Machine-learning estimates for possibly hypothetical materials (not first-principles results).

We ran ML-r²SCAN on a neutral S vacancy in CuSn2SeS3 (R-3m) (S-rich) and found that its formation enthalpy is 1.5 eV.
We ran ML-r²SCAN+rVV10 on Na4MgWO6 (P-1, No. 2) and found that its m_h is 8 m_e.
When amorphous Co78Si15Nb7 is calculated with ML-r²SCAN (remark: a learned potential made the glass; the modulus is about 15% above a fully relaxed glass's), the E-modulus is 169 GPa.
We ran ML-RPBE on the (130) SrLuCuO3 surface (Cmcm, No. 63) and found that its DFT-RPBE adsorption energy E_ads of C is 4.4 eV.
We ran ML-r²SCAN+rVV10 on a-Zn-Si-Ga-Hf-O (cation ratio Zn:Si:Ga:Hf = 68:20:8:4) (remark: a learned potential made the glass) and found that its density ρ is 5.0 g/cm³.
When V(O)^0 in LiCo2B3O8 (P4332, No. 212) (O-rich) is calculated with ML-r²SCAN, the formation enthalpy is 4.4 eV.
We ran ML-r²SCAN on the (100) CsLiIn2S2Br4 surface (P1, No. 1) and found that its specific surface energy is 0.2 J/m².
When Ni14ZnSi (I4/mmm) is calculated with ML-r²SCAN, the E_f is -0.1 eV per atom.
We ran ML-r²SCAN+rVV10 on single-layer α-In2Se3 (octahedral In down) contacted by Td-MoTe2 and found that its rigid work of separation is 0.3 J/m².
We ran ML-r²SCAN on Ti3Ta3Ir2 (R32) and found that its E_f is -0.6 eV per atom.
We ran ML-r²SCAN on Gd9As2PO9 (Pnma) and found that its electron effective mass m* is 0.9 m_e.
We ran ML-r²SCAN with HSE06 band edges on BP (110) contacted by ReO3 (remark: this method failed a lab check) and found that its electron Schottky barrier is 1.3 eV.
When single-layer HfSe2 contacted by IrTe2 is calculated with ML-r²SCAN+rVV10 with HSE06 band edges (remark: this method failed a lab check), the electron Schottky barrier is 0.3 eV.
When CaAuSb (Imm2, No. 44) is calculated with ML-PBEsol + SOC, the resistivity ρ at 300 K is 58 uOhm cm.
When Cu2RuO4 (Imma, No. 74) is calculated with ML-r²SCAN, the modulus of rigidity is 49 GPa.
When dilute-limit Mo incorporation in A15 Cr is calculated with ML-r²SCAN, the solution enthalpy referenced to the pure solute element is 0.8 eV.